* YMg3Co (space group P21/m): ML-r²SCAN ε″ (interband, 1.25 eV) 33.3
* Ta2VNb3 (space group P3m1): ML-r²SCAN 550 nm reflectance 54.3 %
* Hf21B6Bi2 (space group Fm-3m): ML-r²SCAN V/N 18.5 Å³ per atom
* Na2Li4Mg2MnO10 (space group Pmn21): ML-r2SCAN+U energy width of the spin-wave spectrum 11.1 meV